All results below come from a machine-learned surrogate that estimates what the named method would give; none is a calculation or measurement. Some random noise has been added.

In this work, the stepwise interstitial binding energy for interstitial Li added to a vacancy whose nearest neighbours include two S in germanium (remark: all defects neutral) at the ML-predicted HSE06 level is about 2.1 eV.
With the ML-predicted HSE06 functional, the incremental interstitial binding energy for Cl at an interstitial site bound to a dopant-vacancy complex of composition S2V in Si (remark: all defects neutral) works out to about 3.69 eV.
The value we adopt for the ML-predicted HSE06 binding energy (separated minus paired, all defects neutral) of the P-on-Ge substitution in the first coordination shell of one Li atom in an interstitial position in germanium is 0.6 eV.
System: the Cl_i defect immediately neighbouring Ba on the Ge sublattice in Ge (Fd-3m); functional: ML-predicted HSE06; pair binding energy (energy of the isolated neutral defects minus that of the neutral pair): about 1.6 eV.
With ML-predicted HSE06, the neutral-interstitial binding energy for the Li_i defect bound to a dopant-vacancy complex of composition Al3V in silicon is about 1.31 eV.
For a system consisting of the Ag_i defect and Cu occupying one Ge site side by side in Ge, the ML-predicted HSE06 defect binding energy (pair and separate parts all uncharged, positive means bound) is about 1.06 eV.
The ML-predicted HSE06 trap binding energy (last interstitial only, all species neutral, positive if trapped) for the defect in Ge (Fd-3m) made by adding interstitial Mn to the vacancy-dopant cluster In2V is 2.10 eV.
At the ML-predicted HSE06 level, the association energy (energy released on pairing, with all species neutral) for the nearest-neighbour configuration of F at an interstitial site and Cu at an interstitial site in silicon is 0.6 eV.
Note on a vacancy decorated with two Sn and two P on adjacent substitutional sites in Ge (Fd-3m) (remark: all defects neutral): total vacancy-dopant binding energy with ML-predicted HSE06 is 3.97 eV.
Property: neutral binding energy (referenced to the two isolated neutral defects, positive if pairing is favoured); system: Si with substitutional Ca sitting right next to one S atom in an interstitial position; ML-predicted HSE06 value: about 2.61 eV.
In this work, the defect-pair binding energy (all species neutral, positive for attraction) for Ni at an interstitial site and substitutional Pd on the Si site on neighbouring sites in Si at the ML-predicted HSE06 level is 1.65 eV.
Based on ML-predicted HSE06, the binding energy of the added interstitial for a complex of one vacancy and three As on adjoining lattice sites in Si (Fd-3m) with a single O interstitial attached (remark: all defects neutral) is estimated at about 1.0 eV.
For the binding energy (energy released when two neutral defects form a neutral pair) of germanium containing one Ca atom in place of a host Ge atom and the Ti_Ge substitutional defect as nearest neighbours, ML-predicted HSE06 yields 2.1 eV.
With ML-predicted HSE06, the binding energy of the added interstitial for an extra Ta atom between lattice sites trapped by a vacancy whose nearest neighbours include four Sb in germanium (remark: all defects neutral) is 1.6 eV.
The ML-predicted HSE06 data give the binding energy (energy released when two neutral defects form a neutral pair) for a complex of a single Hf atom replacing Ge and a vacant Si site at nearest-neighbour separation in SiGe, ordered as zinc blende (the real alloy is random) as 2.81 eV.
Entry for a single F interstitial immediately neighbouring La substituting for Si in SiGe, ordered as zinc blende (the real alloy is random): ML-predicted HSE06 neutral binding energy (referenced to the two isolated neutral defects, positive if pairing is favoured) = 1.9 eV.
The value we adopt for the ML-predicted HSE06 pair stabilization energy (energy saved by combining two neutral defects into a neutral complex) of one Pt atom in an interstitial position and Ni on a host lattice site in adjacent positions in the germanium lattice is 1.4 eV.
Question: For the nearest-neighbour pair of substitutional Sc on the Ge site and a vacancy left by a missing Ge atom in SiGe, ordered as zinc blende (the real alloy is random), what is the complex binding energy (sum of the two neutral formation energies minus that of the neutral pair) in ML-predicted HSE06? Answer: about 3.03 eV.
